Ba2 O6 Sr1 U1 [P2_1/c, no. 14]
functional: ML-r2SCAN+rVV10
shear modulus: 40.5 GPa

Cs3 Li2 Mg1 P1 S1 Se1 [Pmn2_1, no. 31]
functional: ML-r2SCAN meta-GGA
shear modulus: 13.1 GPa

Au2 Ga1 Sn8 [C2/m, no. 12]
functional: ML-r2SCAN meta-GGA
shear modulus: 12.6 GPa

Ca6 Ga1 Pt2 [Immm, no. 71]
functional: ML-r2SCAN meta-GGA
shear modulus: 18.4 GPa

layered perovskite praseodymium titanate
functional: ML-r2SCAN meta-GGA
shear modulus: 77 GPa

Ni1 Pt2 Te6 [C2/m, no. 12]
functional: ML-r2SCAN+rVV10
shear modulus: 26.0 GPa

ordered Mg0.5Zn0.5Nb2W2C5 [R-3m, no. 166]
functional: ML-r2SCAN meta-GGA
shear modulus: 191 GPa

Ca4 Na2 O1 Pt2 [R-3m, no. 166]
functional: ML-r2SCAN meta-GGA
shear modulus: 17.3 GPa

SrAs2 [Pnma]
functional: ML-r2SCAN meta-GGA
shear modulus: 26.8 GPa

Au1 Cs3 Ge3 Sn1 [Cc, no. 9]
functional: ML-r2SCAN meta-GGA
shear modulus: 7.0 GPa

Be1 Pt3 Th1 [P4mm, no. 99]
functional: ML-r2SCAN meta-GGA
shear modulus: 58 GPa

Cu1 Mg31 O32 [Fmm2, no. 42]
functional: ML-r2SCAN meta-GGA
shear modulus: 110 GPa